Machine-learning estimates, not calculations

At the ML-HSE06 level, Zr on the Ge sublattice as a nearest neighbour of one F atom in an interstitial position in quartz-type GeO2 shows a binding energy for all-neutral constituents of 0.68 eV. According to ML-estimated HSE06, the Mg_Si-Si_C pair in 4H-SiC (space group P63mc) has a binding energy (positive if they attract) (Mg_Si(+1) + Si_C(+1) → Mg_Si–Si_C(+2)) of 2.65 eV.